Machine-learning estimates, not calculations

* P42/mnm Ti2N(110) on R-3m RbDyO2(0001): ML-predicted r2SCAN+rVV10 (remark: this method failed a lab check: work of separation) work of separation 0.4 J/m²